Surrogate-model predictions

Compound & System & Theory & Remark & Result \\
\hline
monoclinic HfO2 & interstitial Mn next to interstitial O & ML-HSE06 & shallow levels aren't counted & energy of the +2/+1 transition above the valence band top 2.29 eV \\
monoclinic ZrO2 & Ca_Zr-Te_O pair & ML-HSE06 & shallow levels aren't counted & +2/0 level, VBM-referenced 1.78 eV \\